Estimates, from a fitted model

For each compound: ML-estimated band-gap energy [eV]; ML-estimated heat conductivity [W/m·K]; ML-estimated ΔH_f [eV per atom]
Ge3P2 | 0.94 6.5 -0.10
Ba2Sc2Ag10SnSe12 | 1.12 0.265 -0.82
Al0.99ZnGa0.01SbTe | 1.91 7.0 -0.42
Ca0.98Sr0.02FeO2 (P4/mmm, no. 123) | 2.09 4.26 -2.36
CaPb0.56Rh0.44O3 | 0.96 2.49 -1.96
Bi4Cl3IO3.6S0.4 | 1.99 0.83 -1.20
Zn3Na6K3P5Se20 | 2.55 0.80 -0.79
Mo0.98Nb0.02S2 | 1.84 72 -0.99
Bi0.46Sb1.54Se2.06S0.94 (Pnma, no. 62) | 1.05 0.65 -0.26
Zn12Ti17B8O58 | 3.41 2.34 -2.77
Na3Bi0.92Sb0.08 | 0.20 1.29 -0.47
K3.95Ag0.05GeP4S12 | 2.59 0.97 -0.81
CaRbBr3 (Pnma, no. 62) | 6.40 0.76 -2.29
LuV2BiSe8 (I41/amd) | 0.64 0.93 -0.80
KFe0.9Sn0.1I3 | 2.12 0.57 -0.91
Bi2Te0.85Se2.15 | 0.24 0.98 -0.25